Please note that all values here are machine-learned estimates of the indicated method's results, not actual calculations or measurements. Some random noise has been added.

According to surrogate r2SCAN+rVV10, the relaxed film-substrate work of separation for the Ga(010)/rock salt-type NaF(001) interface with Cr at 1.56 monolayer coverage (remark: this method failed a lab check: a work of adhesion's change between two substrates) equals about 0.7 J/m2.
Note on the Sn(100)/wolframite-type ZnWO4(010) junction incorporating Cr impurities at 4.4e14 cm⁻² (remark: this method failed a lab check: a work of adhesion's change between two substrates): relaxed work of separation (cost per unit area of detaching the film, with the impurity on the more favourable face) with surrogate r2SCAN+rVV10 is 0.8 J/m2.
Within surrogate r2SCAN+rVV10, the work of separation for an interface holding 9.7 F atoms per square nanometre between V(110) and X1 oxyorthosilicate-type La2SiO5(-101) (remark: this method failed a lab check: a work of adhesion's change between two substrates) comes to about 1.0 J/m2.
The table lists the surrogate r2SCAN relaxed work of separation (impurity left on the energetically preferred surface) for Sn(100) bonded to rhombohedral trifluoride-type AlF3(01-12) with 1.1e15 atoms/cm² of Mg in between (remark: not checked against measurements) as 0.59 J/m2.
Result for an overlayer of Cu(111) on Ti-ended Mn5Si3-type Ti5Si3(10-11) with P impurities at 4.9e14 cm⁻² at the buried interface (remark: this method has passed no lab check, and failed one on pairs that react), surrogate r2SCAN+rVV10 level, work of separation (relaxed, with the impurity staying on whichever surface gives the lower energy): 2.25 J/m².
Q: What is the surrogate r2SCAN+rVV10 impurity-modified work of separation for Cr(110) deposited over O at a dose of 1.0e15 cm^-2 on N-ended TaN(0001) (tungsten carbide structure) (remark: this method has passed no lab check, and failed one on pairs that react)? A: 1.3 J/m2.
Turning to Ca(111) on ScB2(10-11) (aluminium diboride structure) with 1.2e15 Al atoms per square centimetre between them (remark: not checked against measurements), the surrogate r2SCAN relaxed interfacial work of separation amounts to about 1.5 J/m².
